Estimates, from a fitted model

# ML-estimated specific resistance [μΩ cm]; ML-estimated volume per atom [Å³/atom]; ML-estimated highest phonon frequency [cm-1]; ML-estimated Young's modulus [GPa]
Sc3Al: 83, 21.7, 281, 98
Zr0.03Ta0.97N0.98: 41.4, 10.81, 648, 462
LiAl3: 6.7, 16.66, 352, 88
P6/mmm BHoNiTa3: 72, 16.20, 528, 220
Ni2Ge: 38.1, 11.61, 288, 135
MnGeAu: 88, 17.10, 220, 77
AsPd: 44.5, 16.76, 229, 97
PdLuO2: 13.6, 13.51, 678, 152
P63/mmc Co0.95Ni0.05: 8.4, 11.10, 285, 207
CeGeSn: 85, 25.1, 206, 97
Eu2Co3S2: 204, 18.08, 341, 107
Y2Ge2CuPb4: 64, 24.0, 202, 67
Co0.8Fe0.2S1.88: 274, 14.65, 425, 153
Yb2Ge0.9Ni0.1: 138, 26.2, 190, 65
Gd5Si1.2Ge2.8: 179, 24.5, 274, 106
Rh17Se15: 123, 16.76, 247, 139
Ga3RhSr2: 56, 22.9, 212, 76
LuAl: 53, 22.3, 312, 100
VPtAs: 542, 15.17, 296, 157
ErMnC2: 193, 11.82, 850, 243
ZrGeAu: 112, 17.96, 235, 165
YbTi2: 67, 22.1, 229, 68
Gd2CS: 115, 19.77, 403, 150
Sr2Mn3P2O2: 287, 16.73, 480, 119